Estimated by a model fitted to DFT

sinoite (Si2N2O), Y at a site normally held by Si paired with the O vacancy at nearest-neighbour distance / ML-estimated HSE06 (remark: shallow levels aren't counted) / transition level above valence band (-1/-2) 6.41 eV